Rough figures, taken from calculations and perturbed at random

approximate hybrid DFT (HSE06) gives a complex of O-site N and a vacancy on the La sublattice (N_O–V_La) in rhombohedral perovskite LaAlO3 a double donor level (+2/+1) below Ec of 3.84 eV. approximate DFT (r2SCAN) predicts that Ta interstitial migration in β-Ga2O3 (C2/m, #12) (+5 charge state) (remark: In r2SCAN a form with the displaced host atom further from the guest, or the host further rearranged, lies up to 0.3 eV below the lowest compact form; The r2SCAN search in 240 sites also met a path whose top is at only about 1.6 eV) has a migration energy (Em) parallel to [0 1 0] of 1.78 eV. approximate hybrid DFT (HSE06) predicts that a complex of Si-site Al and C-site B (Al_Si–B_C) in 4H-SiC has a pairing energy ((Al_Si–B_C) (q = 0) from Al_Si (q = 0) + B_C (q = 0), energy cost of separating the pair) of 0.86 eV. approximate hybrid DFT (HSE06) predicts that a complex of substitutional B and a single vacancy (B_C–V_C) in diamond (C) (remark: B_C–v_C(-3) may not be converged) has a pairing energy ((B_C–V_C) (q = -3) from B_C (q = -1) + V_C (q = -2), energy cost of separating the pair) of -1.29 eV. approximate DFT (r2SCAN) gives Ar migration by the interstitial mechanism in ZnTe (F-43m) (zinc-blende, charge 0) a 3D migration barrier of 1.26 eV. approximate hybrid DFT (HSE06) gives a complex of Al-site La and Al-site Ti (La_Al–Ti_Al) in sapphire (Al2O3) a donor level (+1/0) above Ev of 4.18 eV. approximate hybrid DFT (HSE06) predicts that a complex of Hf-site Ta and a N interstitial defect (Ta_Hf–N_i) in monoclinic HfO2 (P21/c, #14) (remark: Ta_Hf–N_i can rearrange into a lower defect; N_i can rearrange into a lower defect) has a pairing energy ((Ta_Hf–N_i) (q = +2) from Ta_Hf (q = +1) + N_i (q = +1), energy cost of separating the pair) of 0.04 eV. approximate hybrid DFT (HSE06) predicts that a complex of a vacancy on the O sublattice and a vacancy on the Ti sublattice (V_O–V_Ti) in rutile TiO2 (P42/mnm, #136) (remark: sensitive to the host's soft mode; the host may rearrange around v_O–v_Ti(+1); the host may rearrange around v_Ti(-1)) has a pairing energy ((V_O–V_Ti) (q = +1) from V_O (q = +2) + V_Ti (q = -1), energy cost of separating the pair) of 1.62 eV. approximate hybrid DFT (HSE06) gives Ge on In's site next to N on O's site in bixbyite In2O3 (Ia-3) a transition level (+3/0) above Ev of 1.78 eV. approximate hybrid DFT (HSE06) predicts that a complex of substitutional Ga and a C interstitial defect (Ga_Si–C_i) in diamond cubic Si has a pairing energy (EF = Ev + Eg/2, energy cost of separating the pair) of 0.65 eV. approximate hybrid DFT (HSE06) gives C on N's site next to Y on Al's site in wurtzite AlN (P63mc) (remark: C_N–Y_Al(+4) may not be converged) a transition level (+4/+3) below Ec of 4.91 eV. approximate hybrid DFT (HSE06) predicts that a complex of Ga-site Li and Ga-site Si (Li_Ga–Si_Ga) in hexagonal GaN has a pairing energy ((Li_Ga–Si_Ga) (q = -1) from Li_Ga (q = -2) + Si_Ga (q = +1), energy cost of separating the pair) of 1.04 eV. approximate hybrid DFT (HSE06) predicts that C on P's site next to Zn on In's site in zinc-blende InP (F-43m) (remark: C_P–Zn_In(+3) has rearranged away from the named sites; C_P–Zn_In(+2) can rearrange into a lower defect; the host may rearrange around C_P–Zn_In(+2); at or just beyond a band edge in HSE06) has a triple donor level (+3/+2) above Ev of -0.04 eV. approximate DFT (r2SCAN) predicts that Pd interstitial migration in fluorite-type CaF2 (Fm-3m, #225) (+2 charge state, unpaired electrons: 2) (remark: r2SCAN's barrier changed by -0.37 eV from the smaller supercell to the larger, so it may not be converged in the cell's size) has a 3D migration barrier of 2.82 eV. approximate hybrid DFT (HSE06) gives Zn-vacancy-assisted migration of Zn-site Cu in wurtzite ZnO (P63mc, #186) (-2 charge state, unpaired electrons: 1) a barrier to migration along the (0 0 1) plane of 1.51 eV. approximate hybrid DFT (HSE06) predicts that Zr on Si's site next to interstitial Li in α-quartz SiO2 (P3221) has a pairing energy ((Zr_Si–Li_i) (q = 0) from Zr_Si (q = 0) + Li_i (q = 0), energy cost of separating the pair) of 1.73 eV. approximate hybrid DFT (HSE06) gives a complex of substitutional Al and substitutional Ga (Al_Ge–Ga_Ge) in diamond-cubic Ge (Fd-3m, #227) (remark: Al_Ge–Ga_Ge(0) may not be converged; Al_Ge–Ga_Ge(-1) may not be converged) an acceptor level (0/-1) above Ev of -0.19 eV. approximate DFT (r2SCAN) predicts that He interstitial migration in bcc W (Im-3m, #229) has a 3D migration barrier of 0.3 eV. approximate DFT (r2SCAN) gives Zn migration by the vacancy mechanism in Ta (Im-3m) (bcc, on Ta's site, paired with a vacancy of Ta) a 3D migration barrier of 0.75 eV. approximate hybrid DFT (HSE06) gives Be on Ga's site next to C on As's site in CuAu-I ordered InGaAs2 (P-4m2) (an ordered alloy) a pairing energy (EF = Ev + Eg/2, energy cost of separating the pair) of -0.55 eV. approximate hybrid DFT (HSE06) gives vanadium interstitial migration in garnet Y3Al5O12 (Ia-3d, #230) (+4 charge state, unpaired electrons: 1) (remark: In r2SCAN a form with the displaced host atom further from the guest, or the host further rearranged, lies up to 0.2 eV below the lowest compact form) a 3D migration barrier of 1 eV. approximate hybrid DFT (HSE06) predicts that Zr-vacancy-assisted migration of Zr-site Ta in monoclinic ZrO2 (P21/c, #14) (-3 charge state) has a migration energy (Em) parallel to [0 0 1] of 3.1 eV. approximate hybrid DFT (HSE06) predicts that a complex of B-site Al and a vacancy on the B sublattice (Al_B–V_B) in hexagonal BN (remark: Al_B–v_B(0) has rearranged away from the named sites) has an acceptor level (0/-1) below Ec of 2.97 eV. approximate hybrid DFT (HSE06) predicts that As on Si's site next to interstitial H in zinc-blende SiGe (F-43m) (an ordered alloy) (remark: As_Si–H_i(0) can rearrange into a lower defect; As_Si–H_i can rearrange into a lower defect) has a pairing energy (EF = Ev + Eg/2, energy cost of separating the pair) of 0.5 eV.